# Estimates from a network trained on simulations for possibly hypothetical materials

Fm-3m Ag(100) on Pna21 MgGeN2(100) was studied in ML-r²SCAN+rVV10 with HSE06 band edges (remark: this method failed a lab check), where its φ_Bn equals 2.2 eV.
Within ML-r²SCAN+rVV10 with HSE06 band edges, Pm-3m TaIr3(100) on P212121 BaSiO3(001) (remark: this method failed a lab check) is found to have a φ_Bn of 1.5 eV.
Within ML-r²SCAN+rVV10 with HSE06 band edges, I4/mmm In(101) on C2/c LaNbO4(110) (remark: this method failed a lab check) is found to have a φ_Bn of 1.8 eV.
PtSn(10-10) (P6_3/mmc) on an InP(110) (F-43m) substrate was studied in ML-r²SCAN+rVV10 with HSE06 band edges (remark: this method failed a lab check), where its φ_Bn equals 0.5 eV.
NiSi(001) (Pnma) on a CsPbBr3(010) (Pnma) substrate was studied in ML-r²SCAN+rVV10 with HSE06 band edges (remark: this method failed a lab check), where its φ_Bn equals 0.8 eV.
In(101) (I4/mmm) on a Bi2Te2Se(0001) (R-3m) substrate was studied in ML-r²SCAN+rVV10 with HSE06 band edges (remark: this method failed a lab check), where its φ_Bn equals -0.8 eV.
Within ML-r²SCAN+rVV10 with HSE06 band edges, CuSe2(010) (Pnnm) on a MgO(100) (Fm-3m) substrate, coincidence cell 2 (remark: this method failed a lab check) is found to have a φ_Bn of 5.2 eV.
NiB(110) (Cmcm) on a Rh2O3(001) (Pbcn) substrate was studied in ML-r²SCAN+rVV10 with HSE06 band edges (remark: this method failed a lab check), where its φ_Bn equals 1.1 eV.